ML-DFT-HSE06 predicts that Br-site S (S_Br) in CsNiCl3-type CsCdBr3 (remark: further charges may be stable) has an acceptor level (-/0) above Ev of 1.66 eV.
ML-r²SCAN+rVV10 with HSE06 band edges predicts that a Be antisite on the Ga site (Be_Ga) in AgBe2GaS4 (space group #121) (remark: further charges may be stable) has an acceptor level (-/0) above Ev of 0.47 eV.
ML-r²SCAN with HSE06 band edges predicts that the As vacancy (V_As) in MgHgAs4 (space group #5) (remark: further charges may be stable) has an acceptor level (-/0) above Ev of 0.73 eV.
ML-r²SCAN with HSE06 band edges predicts that N-site C (C_N) in Ra2VN3 (space group #64) (remark: further charges may be stable) has an acceptor level (-/0) above Ev of 1.01 eV.
ML-DFT-HSE06 predicts that the Hg vacancy (V_Hg) in HgZnSe2 (space group #31) (remark: further charges may be stable) has an acceptor level (-/0) above Ev of 0.23 eV.
ML-DFT-HSE06 gives the As self-interstitial (As_i) in zircon-type TbAsO4 (remark: further charges may be stable; 4f levels left out) an acceptor level (-/0) above Ev of 4.46 eV.
ML-DFT-HSE06 predicts that Cl on O's site in Sn3O4 (space group P21/c) (remark: further charges may be stable) has an acceptor level (-/0) above Ev of 2.40 eV.
ML-r²SCAN+rVV10 with HSE06 band edges gives Zn-site Ni (Ni_Zn) in Ca2CdZnSe4 (space group #121) (remark: further charges may be stable) an acceptor level (-/0) above Ev of 2.14 eV.
ML-DD-RSH-CAM gives Li-site Pm (Pm_Li) in Li2(OH)I (space group #62) (remark: further charges may be stable; 4f levels left out) an acceptor level (-/0) above Ev of 6.46 eV.
ML-r²SCAN+rVV10 with HSE06 band edges predicts that substitutional Fe on the Er site in double perovskite Cs2NaErCl6 (remark: further charges may be stable; 4f levels left out) has an acceptor level (-/0) above Ev of 3.38 eV.
ML-r²SCAN with HSE06 band edges predicts that Ta-site W (W_Ta) in LaTa3O9 (space group #62) (remark: further charges may be stable) has an acceptor level (-/0) above Ev of 3.52 eV.
ML-r²SCAN+rVV10 with HSE06 band edges gives Ga-site Co (Co_Ga) in AgGaTeSe (space group #9) (remark: further charges may be stable) an acceptor level (-/0) above Ev of 0.27 eV.